Cr2Tl2AsS6 (space group C2/m); ML-r2SCAN; width of the hyperbolic region: 0.00 eV
IrAu12Pd3 (space group P4/mmm); ML-r2SCAN; width of the hyperbolic region: 0.00 eV
In3ScS2 (space group Pmn21); ML-r2SCAN+rVV10; width of the hyperbolic region: 0.20 eV
Sn3Rh12Y (space group Fmmm); ML-r2SCAN; width of the hyperbolic region: 0.00 eV
LaZnTe3Pd11 (space group P63/mmc); ML-r2SCAN; width of the hyperbolic region: 0.00 eV
Sn2In2Ba3 (space group C2/m); ML-r2SCAN; width of the hyperbolic region: 0.08 eV
Ni3Cu3Co6Ta2Zr4 (space group P4/mmm); ML-r2SCAN; width of the hyperbolic region: 0.00 eV
GaTi4As (space group P4/mcc); ML-r2SCAN; width of the hyperbolic region: 0.00 eV
Nb2Ru3Al2 (space group R-3m); ML-r2SCAN; width of the hyperbolic region: 0.00 eV
Rh2In2Mg (space group P4/mbm); ML-r2SCAN; width of the hyperbolic region: 0.00 eV
AuPtSc (space group Cmcm); ML-r2SCAN; width of the hyperbolic region: 0.00 eV
SrAuFe2 (space group R-3m); ML-r2SCAN; width of the hyperbolic region: 0.00 eV
Ti3C2 (space group C2/m); ML-r2SCAN; width of the hyperbolic region: 0.00 eV
Bi2Mg9SbN12 (space group P-62m); ML-r2SCAN; width of the hyperbolic region: 0.56 eV
AuCoSc2C (space group I4/mmm); ML-r2SCAN; width of the hyperbolic region: 0.00 eV
La8H2Si (space group C2/m); ML-r2SCAN; width of the hyperbolic region: 0.00 eV